Approximate values from a learned model (not first-principles results).

When Cu5Cr2 in Fm-3c is calculated with ML-r2SCAN, the v$_m$ is 3.04 km/s.

We ran ML-r2SCAN on AgScPt in No. 99 and found that its v$_m$ is 2.08 km/s.

When BiNiO2Cl in P4mm is calculated with ML-r2SCAN, the v$_m$ is 2.59 km/s.

We ran ML-r2SCAN on Pd8Al in I4/mmm and found that its v$_m$ is 2.37 km/s.

When Ba$_2$CrAcO$_6$ in No. 139 is calculated with ML-r²SCAN+U, the v$_m$ is 2.86 km/s.

When Zr3N4 in P-1 is calculated with ML-r2SCAN, the v$_m$ is 4.69 km/s.

We ran ML-r2SCAN on Lu3InC in Pm-3m and found that its v$_m$ is 3.17 km/s.

We ran ML-r2SCAN on Sc$_4$Cu$_3$Si in No. 166 and found that its v$_m$ is 3.37 km/s.

We ran ML-r2SCAN on PrIrNb$_5$ in No. 123 and found that its v$_m$ is 2.68 km/s.

We ran ML-r2SCAN on La$_2$Zn$_2$Be in No. 12 and found that its v$_m$ is 1.84 km/s.

When BiRhTe in No. 216 is calculated with ML-r2SCAN, the v$_m$ is 2.34 km/s.

When Al$_{27}$Cr$_9$Si$_5$B$_{18}$W$_6$ in No. 55 is calculated with ML-r2SCAN, the v$_m$ is 5.50 km/s.

When MnRuSb in No. 189 is calculated with ML-r2SCAN, the v$_m$ is 2.76 km/s.

We ran ML-r²SCAN+U on Ni$_2$P$_2$O$_7$ in No. 160 and found that its v$_m$ is 4.45 km/s.

We ran ML-r²SCAN+rVV10 on Si3Rh2WO16 in P1 and found that its v$_m$ is 3.06 km/s.

We ran ML-r2SCAN on CoRh$_2$InN in No. 143 and found that its v$_m$ is 3.10 km/s.

We ran ML-r2SCAN on Hf3NbPd2 in P4/mmm and found that its v$_m$ is 1.99 km/s.

When Sc3Nb4Cu12W in P4/mmm is calculated with ML-r2SCAN, the v$_m$ is 2.99 km/s.

When Ba$_2$CaCuSc$_2$F$_{14}$ in No. 15 is calculated with ML-r2SCAN, the v$_m$ is 2.90 km/s.

When Ag$_2$Co$_5$ in No. 12 is calculated with ML-r2SCAN, the v$_m$ is 2.69 km/s.

We ran ML-r²SCAN+U on Ni$_5$O$_4$(AsO$_4$)$_2$ in No. 5 and found that its v$_m$ is 3.81 km/s.

When C13H17BrO3 in P21 is calculated with ML-r²SCAN+rVV10, the v$_m$ is 2.05 km/s.

When Ni$_{20}$Si$_3$B$_6$ in No. 225 is calculated with ML-r2SCAN, the v$_m$ is 3.88 km/s.

We ran ML-r2SCAN on PtAu$_2$Ga$_6$ in No. 71 and found that its v$_m$ is 1.59 km/s.